Formula	Space group	Functional	Result
RbSr2PBr2	P-3m1	ML-r2SCAN	electronic dielectric permittivity ε$_{el}$ (r2SCAN meta-GGA) 4.03
Si$_{2}$S$_{3}$	No. 162	ML-r2SCAN	electronic dielectric permittivity ε$_{el}$ (r2SCAN meta-GGA) 5.07
Rb$_{3}$SrMg$_{2}$F$_{9}$	No. 74	ML-r2SCAN	electronic contribution to the dielectric constant 2.05
Zr$_{2}$Ru$_{3}$Ge$_{2}$	No. 160	ML-HSE06	electronic contribution to the dielectric constant 24.4
SrZr$_{4}$MnO$_{10}$	No. 227	ML-r2SCAN	electronic contribution to the dielectric constant 4.25
M-ErTaO$_{4}$	-	ML-r2SCAN	electronic contribution to the dielectric constant 4.34
ZnTiO$_{3}$	No. 87	ML-r2SCAN	electronic dielectric permittivity ε$_{el}$ (r2SCAN meta-GGA) 4.51
Al$_{4}$In$_{2}$As$_{3}$P$_{3}$	No. 9	ML-HSE06	electronic contribution to the dielectric constant 8.4